# Predictions of a model fitted to DFT for real and hypothetical materials (not calculations)

When monoclinic GeBi<sub>2</sub>SeO<sub>7</sub> (Cm, monoclinic) (at a temperature of 300 K) is calculated with ML-r²SCAN, the isotopically pure lattice thermal conductivity is 1.5 W/(m K).
We ran ML-r2SCAN+rVV10 with HSE06 band edges on a CuAu<sub>3</sub> (100)/AlN (10-10) stack (remark: this method failed a lab check) and found that its electron barrier is 3.3 eV.
When the interface between crystalline W<sub>3</sub>LaN<sub>4</sub> and Al<sub>2</sub>O<sub>3</sub>, with 7 interfacial O atoms per nm² is calculated with ML-r²SCAN (remark: a learned potential made the glass), the unrelaxed work of separation is 3.2 J/m².
We ran ML-r²SCAN on the (11-23) surface of hexagonal PdFe (P6/mmm, hexagonal) and found that its work function is 4.5 eV.